| formula | symmetry | method | result |
|---|---|---|---|
| MgAg$_2$Te$_2$S$_4$F$_{15}$ | C2/m | ML-r2SCAN+rVV10 | bulk over shear modulus 2.61 |
| intermetallic BaLa$_2$Al$_{18}$Ru$_{12}$ | P$\bar{6}$m2 | ML-DFT (r2SCAN) | interband ε2 (1 eV) 33.6 |